Neural-network predictions for real and hypothetical materials (not first-principles results):

We ran ML-r2SCAN meta-GGA on 75.4SiO2-14.3La2O3-10.3SrO glass (mol%) (remark: a learned potential made the glass) and found that its ΔE_f is -3.2 eV atom⁻¹. When 74.7SiO2-20.5La2O3-4.8TiO2 glass (mol%) is calculated with ML-r2SCAN meta-GGA (remark: a learned potential made the glass), the ΔE_f is -3.2 eV atom⁻¹. We ran ML-r2SCAN meta-GGA on 28.2Al2O3-32.1SiO2-29.5MgO-10.3TiO2 glass (mol%) (remark: a learned potential made the glass) and found that its ΔE_f is -3.0 eV atom⁻¹. We ran ML-r2SCAN meta-GGA on La0.71Si0.29O1.258N0.258 glass (remark: a learned potential made the glass) and found that its ΔE_f is -3.1 eV atom⁻¹. We ran ML-r²SCAN+D3 on Sb22Si20Se51S7 glass (remark: a learned potential made the glass) and found that its ΔE_f is -0.3 eV atom⁻¹. When amorphous Mg55Al31Ta14 oxide is calculated with ML-r2SCAN meta-GGA (remark: a learned potential made the glass), the ΔE_f is -3.0 eV atom⁻¹. When amorphous Al49Si41Y10 oxide is calculated with ML-r2SCAN meta-GGA (remark: a learned potential made the glass), the ΔE_f is -3.1 eV atom⁻¹. We ran ML-r²SCAN+D3 on As44Ge9Se47 glass (remark: a learned potential made the glass) and found that its ΔE_f is 0.0 eV atom⁻¹. When Sb12Ge12S76 glass is calculated with ML-r²SCAN+D3 (remark: a learned potential made the glass), the ΔE_f is -0.1 eV atom⁻¹. We ran ML-r2SCAN meta-GGA on 67.5SiO2-14.8Ta2O5-14.2MgO-3.6Al2O3 glass (mol%) (remark: a learned potential made the glass) and found that its ΔE_f is -2.9 eV atom⁻¹. When Sb13As11Ga34Te42 glass is calculated with ML-r²SCAN+D3 (remark: a learned potential made the glass), the ΔE_f is -0.2 eV atom⁻¹. We ran ML-r²SCAN+D3 on As52Sb10Se38 glass (remark: a learned potential made the glass) and found that its ΔE_f is 0.0 eV atom⁻¹. We ran ML-r²SCAN+D3 on Te37S63 glass (remark: a learned potential made the glass) and found that its ΔE_f is 0.1 eV atom⁻¹. When Sb32Ge17Te36Se15 glass is calculated with ML-r²SCAN+D3 (remark: a learned potential made the glass), the ΔE_f is 0.0 eV atom⁻¹. We ran ML-r2SCAN meta-GGA on Si0.87Sc0.13O1.07N0.576 glass (remark: a learned potential made the glass) and found that its ΔE_f is -2.3 eV atom⁻¹. We ran ML-r²SCAN+D3 on amorphous As21Ge24S46Te9 (remark: a learned potential made the glass) and found that its ΔE_f is -0.1 eV atom⁻¹.